ML-r²SCAN+rVV10 predicts that amorphous Y₃₀C₆₅N₅ (at.%, mass density 2.388 g cm⁻³) (remark: a learned potential made the glass) has a Young's modulus of 152 GPa.

ML-hybrid DFT (HSE06) predicts that Zn₆Fe₂₃O₄₀ in Cm, monoclinic has an estimated band gap of 1.5 eV.

ML-r²SCAN+rVV10 with HSE06 band edges predicts that Ru₂B₃(101̄0) [P6₃/mmc] on top of CaGa₄O₇(110) [C2/c] (remark: this method failed a lab check) has an electron barrier of 0.8 eV.

ML-DFT (r2SCAN) gives K₄Be₂Te₂S (010) in C2/c, monoclinic a surface energy of 0.2 J/m².